Approximate values from a learned model for possibly hypothetical materials (not calculations):

ML-r2SCAN+rVV10 gives NiAl(111) [Pm3̄m] on a Ti₃AlC(100) [Pm3̄m] substrate a shortest nearest-neighbor distance across the interface of 2.0 Å.

ML-r2SCAN+rVV10 gives Fm-3m Pb(111) on P42/mnm MgF2(110) a shortest nearest-neighbor distance across the interface of 2.9 Å.

ML-r2SCAN+rVV10 gives K₂Te(111) [Fm3̄m] on a Si(110) [Fd3̄m] substrate a shortest nearest-neighbor distance across the interface of 2.7 Å.

ML-r2SCAN+rVV10 predicts that As(0001) [R3̄m] on a CdSnAs₂(110) [I4̄2d] substrate has a shortest nearest-neighbor distance across the interface of 2.6 Å.

ML-r2SCAN+rVV10 gives AuSn(101̄0) [P6₃/mmc] on an As₂SO₆(001) [P2₁2₁2] substrate a shortest nearest-neighbor distance across the interface of 2.7 Å.

ML-r2SCAN+rVV10 gives PdTe₂(0001) [P3̄m1] on a GeSe(100) [Pnma] substrate a shortest nearest-neighbor distance across the interface of 3.3 Å.

ML-r2SCAN+rVV10 predicts that Li(111) [Im3̄m] on a TbAs(100) [Fm3̄m] substrate has a shortest nearest-neighbor distance across the interface of 2.5 Å.

ML-r2SCAN+rVV10 predicts that PdSi(101) [Pnma] on a CuAlTe₂(103) [I4̄2d] substrate has a shortest nearest-neighbor distance across the interface of 2.4 Å.

ML-r2SCAN+rVV10 predicts that La₂BiO₂(101) [I4/mmm] on an Ag₃Sn(001) [Pmmn] substrate, lattice match 2 has a shortest nearest-neighbor distance across the interface of 2.4 Å.

ML-r2SCAN+rVV10 predicts that Sr₂NI(101̄1) [R3̄m] on a CaTe(100) [Fm3̄m] substrate has a shortest nearest-neighbor distance across the interface of 2.8 Å.

ML-r2SCAN+rVV10 gives P63mc ZnS(10-10) [4H polytype] on Fdd2 Au2O3(010), fit 2 a shortest nearest-neighbor distance across the interface of 1.9 Å.

ML-r2SCAN+rVV10 gives SrCl₂(111) [Fm3̄m] on a Mg₂Si(110) [Fm3̄m] substrate a shortest nearest-neighbor distance across the interface of 2.5 Å.

ML-r2SCAN+rVV10 gives Au(111) [Fm3̄m] on a Sc₃InN(100) [Pm3̄m] substrate a shortest nearest-neighbor distance across the interface of 2.7 Å.

ML-r2SCAN+rVV10 predicts that VS₄(111̄) [C2/c] on a LaZn(110) [Pm3̄m] substrate has a shortest nearest-neighbor distance across the interface of 2.4 Å.

ML-r2SCAN+rVV10 predicts that GeSe(001) [Pnma] on a K₂PdCl₄(201) [P4/mmm] substrate has a shortest nearest-neighbor distance across the interface of 3.0 Å.

ML-r2SCAN+rVV10 gives MoS₂(0001) [R3m] on a Cu(111) [Fm3̄m] substrate a shortest nearest-neighbor distance across the interface of 2.3 Å.